{"compound": "MoSi2(110)/single-layer α-In2Se3 (tetrahedral In down) contact", "method": "ML-r2SCAN+rVV10 with HSE06 band edges", "remark": "this method failed a lab check", "electron injection barrier [eV]": 0.15}
{"compound": "TlSO4F", "space_group": "No. 15", "system": "point defect S(i)", "method": "ML-HSE06 hybrid DFT", "remark": "further charges may be stable", "acceptor ionization energy (0/-1) [eV]": 3.08}
{"compound": "ZnIrCuHf", "space_group": "No. 216", "method": "ML-PBEsol+SOC", "ρ(300 K) [micro-ohm cm]": 38.1}
{"compound": "Si10H16Po2", "space_group": "No. 4", "method": "ML-r2SCAN+rVV10", "conduction-band effective mass [m_e]": 0.86}